Machine-learning estimates for known or invented materials (not calculations)

ML-HSE06 predicts that Mo on V's site in ZnV2O6 (Pbcn) (remark: further charges may be stable) has a donor ionization energy (0/+) of 1.00 eV.